Predictions of a model fitted to DFT for known or invented materials (not first-principles results):

compound, method, interface energy [J/m^2]
ZrN on InGaAs2(001), ML-r²SCAN, 1.32
Zr2Ag on InP(001), ML-r²SCAN, -1.42
Ti3Pt5/GaN (0001) Schottky junction, ML-r²SCAN, 1.45
ScP on c-BN(001), ML-r²SCAN, 3.50
Ca5Ag3/Ge (100) Schottky junction, ML-r²SCAN, -0.76
LaRu2/BAs (001) Schottky junction, ML-r²SCAN, -0.94
ZrSi/diamond (110) Schottky junction, ML-r²SCAN, 3.82
Y3Ge5/O-terminated diamond (111) Schottky junction, ML-r²SCAN, -5.35